Predictions of a model fitted to DFT (not simulated directly)

Crystal	Theory	Remark	Predicted optical band gap E_g from the Tauc plot [eV]
hafnium silicon oxynitride glass (Si/(Hf+Si) = 0.45, N/(N+O) = 0.34)	ML-r2SCAN with HSE06's shift	a learned potential made the glass; this method failed a lab check	4.1